Estimated by a model fitted to DFT

Cmcm TiSi₂(021)/R3̄m Ba₂NF(011̄2)
functional: ML-predicted r2SCAN+rVV10
remark: this method failed a lab check: work of separation
work of separation: 0.74 J/m²

Pnma Li₃PO₄(100)/I4₁/amd GdVO₄(110)
functional: ML-predicted r2SCAN+rVV10
work of separation: 0.64 J/m²